Machine-learning estimates, not calculations

film of cubic Ag (111) on orthorhombic ZrSi₂ (010)
functional: ML-predicted r2SCAN+rVV10
work of separation (WoS): 2.39 J m⁻²

Pm-3m YAg(110) on P63/mmc Ti2InN(0001)
functional: ML-predicted r2SCAN+rVV10
work of separation (WoS): 2.88 J m⁻²

P21/c Pt5Se4(001) on C2/c SrGa4O7(001)
functional: ML-predicted r2SCAN+rVV10
remark: this method failed a lab check: work of separation
work of separation (WoS): 0.93 J m⁻²

film of orthorhombic MoGe₂ (101) on TaN (101̄1) [P6̄2m]
functional: ML-predicted r2SCAN+rVV10
work of separation (WoS): 2.78 J m⁻²

film of tetragonal ZnSnAs₂ (110) on cubic IrP₃ (110)
functional: ML-predicted r2SCAN+rVV10
work of separation (WoS): 1.74 J m⁻²

C2/m TiO(201) on I41/amd Mg2NF(001)
functional: ML-predicted r2SCAN+rVV10
remark: this method failed a lab check: work of separation
work of separation (WoS): 1.55 J m⁻²

film of hexagonal TaSi₂ (101̄0) on orthorhombic ZrGeTe₄ (010)
functional: ML-predicted r2SCAN+rVV10
remark: this method failed a lab check: work of separation
work of separation (WoS): 1.16 J m⁻²

film of orthorhombic PtGe (001) on tetragonal TmOI (001)
functional: ML-predicted r2SCAN+rVV10
remark: this method failed a lab check: work of separation
work of separation (WoS): 0.43 J m⁻²

film of orthorhombic Ca₂Ga₂O₅ (010) on orthorhombic CaNb₂O₆ (010)
functional: ML-predicted r2SCAN+rVV10
work of separation (WoS): 1.85 J m⁻²

film of cubic PrPt₂ (100) on cubic TiTc (111)
functional: ML-predicted r2SCAN+rVV10
work of separation (WoS): 4.04 J m⁻²

film of orthorhombic ScSi (010) on orthorhombic SrH₂ (100)
functional: ML-predicted r2SCAN+rVV10
remark: this method failed a lab check: work of separation
work of separation (WoS): 1.49 J m⁻²

Pnma Ir2Si(010) on Fm-3m NbN(100)
functional: ML-predicted r2SCAN+rVV10
work of separation (WoS): 3.11 J m⁻²

film of monoclinic MoO₂ (100) on trigonal AlPO₄ (101̄0)
functional: ML-predicted r2SCAN+rVV10
remark: this method failed a lab check: work of separation
work of separation (WoS): 1.56 J m⁻²

P3m1 CuScS2(11-20) on I-42d CuInSe2(101)
functional: ML-predicted r2SCAN+rVV10
work of separation (WoS): 0.77 J m⁻²

film of orthorhombic Ag₃AsS₄ (010) on monoclinic Ag₂ZnSiS₄ (010)
functional: ML-predicted r2SCAN+rVV10
work of separation (WoS): 0.67 J m⁻²

film of cubic Cu (111) on cubic ZnTe (100)
functional: ML-predicted r2SCAN+rVV10
remark: this method failed a lab check: work of separation
work of separation (WoS): 1.18 J m⁻²